a-SiO2/a-HfO2 heterostructure with a ternary oxide interlayer of 50 cation% Ag and 50 cation% Lu / ML-r2SCAN meta-GGA (remark: a learned potential made the glass; this method failed a lab check; the HfO2 is largely crystalline) / shift in threshold voltage -0.80 V
a-SiO2/a-HfO2 heterostructure with a ternary oxide interlayer of 50 cation% Ca and 50 cation% V / ML-r2SCAN meta-GGA (remark: a learned potential made the glass; this method failed a lab check; the HfO2 is largely crystalline) / shift in threshold voltage -0.46 V
amorphous SiO2/HfO2 with an oxide layer of 75% Ca and 25% Zr / ML-r2SCAN meta-GGA (remark: a learned potential made the glass; this method failed a lab check; the HfO2 is largely crystalline) / shift in threshold voltage -0.69 V
amorphous SiO2/HfO2 with an oxide layer of 75% Cs and 25% Sc / ML-r2SCAN meta-GGA (remark: a learned potential made the glass; this method failed a lab check; the HfO2 is largely crystalline) / shift in threshold voltage -1.75 V
a-SiO2/a-HfO2 heterostructure with a ternary oxide interlayer of 50 cation% Ac and 50 cation% Sr / ML-r2SCAN meta-GGA (remark: a learned potential made the glass; this method failed a lab check; the HfO2 is largely crystalline) / shift in threshold voltage -0.92 V
a-SiO2/a-HfO2 heterostructure with a ternary oxide interlayer of 75 cation% Gd and 25 cation% Yb / ML-r2SCAN meta-GGA (remark: a learned potential made the glass; this method failed a lab check; the HfO2 is largely crystalline) / shift in threshold voltage -0.42 V
a-SiO2/a-HfO2 heterostructure with a ternary oxide interlayer of 50 cation% Sr and 50 cation% Ti / ML-r2SCAN meta-GGA (remark: a learned potential made the glass; this method failed a lab check; the HfO2 is largely crystalline) / shift in threshold voltage -0.63 V
amorphous SiO2/HfO2 with an oxide layer of 50% Gd and 50% Bi / ML-r2SCAN meta-GGA (remark: a learned potential made the glass; this method failed a lab check; the HfO2 is largely crystalline) / shift in threshold voltage -0.61 V
a-SiO2/a-HfO2 heterostructure with a ternary oxide interlayer of 50 cation% Nb and 50 cation% Tl / ML-r2SCAN meta-GGA (remark: a learned potential made the glass; this method failed a lab check; the HfO2 is largely crystalline) / shift in threshold voltage -0.64 V
a-SiO2/a-HfO2 heterostructure with a ternary oxide interlayer of 75 cation% Th and 25 cation% Nb / ML-r2SCAN meta-GGA (remark: a learned potential made the glass; this method failed a lab check; the HfO2 is largely crystalline) / shift in threshold voltage -0.29 V
a-SiO2/a-HfO2 heterostructure with a ternary oxide interlayer of 75 cation% Be and 25 cation% Tl / ML-r2SCAN meta-GGA (remark: a learned potential made the glass; this method failed a lab check; the HfO2 is largely crystalline) / shift in threshold voltage -0.30 V
amorphous SiO2/HfO2 with an oxide layer of 75% W and 25% Ta / ML-r2SCAN meta-GGA (remark: a learned potential made the glass; this method failed a lab check; the HfO2 is largely crystalline) / shift in threshold voltage -0.22 V
a-SiO2/a-HfO2 heterostructure with a ternary oxide interlayer of 75 cation% Dy and 25 cation% Te / ML-r2SCAN meta-GGA (remark: a learned potential made the glass; this method failed a lab check; the HfO2 is largely crystalline) / shift in threshold voltage -0.42 V
a-SiO2/a-HfO2 heterostructure with a ternary oxide interlayer of 50 cation% Cs and 50 cation% Hg / ML-r2SCAN meta-GGA (remark: a learned potential made the glass; this method failed a lab check; the HfO2 is largely crystalline) / shift in threshold voltage -1.66 V
a-SiO2/a-HfO2 heterostructure with a ternary oxide interlayer of 75 cation% Dy and 25 cation% Eu / ML-r2SCAN meta-GGA (remark: a learned potential made the glass; this method failed a lab check; the HfO2 is largely crystalline) / shift in threshold voltage -0.41 V
a-SiO2/a-HfO2 heterostructure with a ternary oxide interlayer of 75 cation% Lu and 25 cation% Ag / ML-r2SCAN meta-GGA (remark: a learned potential made the glass; this method failed a lab check; the HfO2 is largely crystalline) / shift in threshold voltage -0.59 V
a-SiO2/a-HfO2 heterostructure with a ternary oxide interlayer of 50 cation% Be and 50 cation% Ta / ML-r2SCAN meta-GGA (remark: a learned potential made the glass; this method failed a lab check; the HfO2 is largely crystalline) / shift in threshold voltage 0.02 V
amorphous SiO2/HfO2 with an oxide layer of 75% Zr and 25% Rb / ML-r2SCAN meta-GGA (remark: a learned potential made the glass; this method failed a lab check; the HfO2 is largely crystalline) / shift in threshold voltage -0.67 V
a-SiO2/a-HfO2 heterostructure with a ternary oxide interlayer of 75 cation% Ti and 25 cation% B / ML-r2SCAN meta-GGA (remark: a learned potential made the glass; this method failed a lab check; the HfO2 is largely crystalline) / shift in threshold voltage -0.10 V
amorphous SiO2/HfO2 with an oxide layer of 75% Sn and 25% Eu / ML-r2SCAN meta-GGA (remark: a learned potential made the glass; this method failed a lab check; the HfO2 is largely crystalline) / shift in threshold voltage -0.12 V
amorphous SiO2/HfO2 interface modified by a layer of terbium oxide / ML-r2SCAN meta-GGA (remark: a learned potential made the glass; this method failed a lab check; the HfO2 is largely crystalline) / shift in threshold voltage -0.41 V
a-SiO2/a-HfO2 heterostructure with a ternary oxide interlayer of 75 cation% Zr and 25 cation% Nb / ML-r2SCAN meta-GGA (remark: a learned potential made the glass; this method failed a lab check; the HfO2 is largely crystalline) / shift in threshold voltage -0.09 V
amorphous SiO2/HfO2 interface modified by a layer of promethium oxide / ML-r2SCAN meta-GGA (remark: a learned potential made the glass; this method failed a lab check; the HfO2 is largely crystalline) / shift in threshold voltage -0.55 V
a-SiO2/a-HfO2 heterostructure with a ternary oxide interlayer of 75 cation% Dy and 25 cation% Ag / ML-r2SCAN meta-GGA (remark: a learned potential made the glass; this method failed a lab check; the HfO2 is largely crystalline) / shift in threshold voltage -0.69 V